Machine-learning estimates, not calculations

{"formula": "cubic NiAl(110)/tetragonal TaO2(110)", "xc": "ML-r²SCAN+rVV10", "work of separation [J/m²]": 1.6}